ZrB2 contact on Ge(110) by ML-r2SCAN with HSE06 band edges (remark: this method failed a lab check) -> hole barrier 0.1 eV
CaMgPd5P2 (P4/mmm) by ML-r2SCAN -> unscreened plasma energy of free electrons 3.3 eV
Ba3Ni2Pt4 (C2/m) by ML-r2SCAN -> spin polarisation at Fermi level -22 %
Na4Zn2SnGe (P-1) by ML-r2SCAN shifted to the HSE06 gap -> predicted onset above band gap 0.49 eV
PbGdPO5 (P3_1) by ML-r2SCAN with spin–orbit coupling -> conduction spin splitting 32 meV
C12H16Br2O2 (P-1) by ML-r2SCAN+rVV10 shifted to the HSE06 gap -> Abbe number 27
Sr3BiC5N7 (R3) by ML-GW (G0W0@r2SCAN) -> predicted least direct gap with spin-orbit coupling 4.6 eV
TlPbVCl6 (C2/c) by ML-r2SCAN+U+rVV10 shifted to the HSE06 gap -> birefringence at 589 nm 0.08
Sc3WO6(BO3) (P63) by ML-r2SCAN -> size of hydrostatic d 3.9 pC/N
Er2Ir6Be (R-3) by ML-PBEsol -> Young's modulus 212 GPa
KMnH18C18N12 (C2/c) by ML-r2SCAN+rVV10 shifted to the HSE06 gap -> efficiency of an ideal solar cell 0.5 μm thick by direct absorption 0 %
BaYCu (P2_1/c) by ML-r2SCAN -> colour CIELAB (L*) 78
Th9Al2Si3Ge (Cmmm) by ML-r2SCAN -> mean interband ε2 from 800 to 2500 nm 49
Cs3BiF7 (I-42d) by ML-r2SCAN -> elastic constant (C33) 40 GPa
La8Ni3MgO16 (I41md) by ML-r2SCAN+U -> lead of parallel spins over the best other order -98 meV per magnetic atom
Bi2Te3(0001)/TlErS2(0001) interface by ML-r2SCAN+rVV10 with HSE06 band edges (remark: 4f levels left out) -> conduction offset (film less substrate) -2.5 eV